Estimates for ideal, clean interfaces

Zr2Se (100)/La2O2S (0001); ML-predicted r2SCAN+rVV10 (remark: this method failed a lab check: work of separation); work per unit area to separate the interface into two free surfaces 0.88 J m-2